ML-r2SCAN meta-GGA gives the (20-1) surface of Ag4La3Sb(SeO4)8 in C2/m an E_surf of 0.35 J m⁻².